Estimated by a model fitted to DFT

1. monoclinic ZrO2, Ba on Zr's site next to Ca on Zr's site: ML-predicted HSE06 (remark: shallow levels aren't counted) ε(-2/-4) − E_V 2.27 eV
2. monoclinic HfO2, complex of bromine replacing an oxygen atom and phosphorus replacing a hafnium atom: ML-HSE06 complex binding energy with E_F at mid-gap 1.06 eV
3. 4H-SiC, Fe_i-H_i pair: ML-predicted HSE06 binding energy (positive if they attract) (between neutral defects) 2.25 eV
4. β-Ga2O3 (C2/m), Li on Ga's site next to a vacancy of Ga: ML-predicted HSE06 (remark: shallow levels aren't counted) -3/-4 level relative to the VBM 2.63 eV